Estimates, from a fitted model

As discussed, the ML-estimated elastic constant c12 of Sr$_{0.95}$Ba$_{0.05}$N$_{2}$O$_{6}$ is 22.7 gigapascals.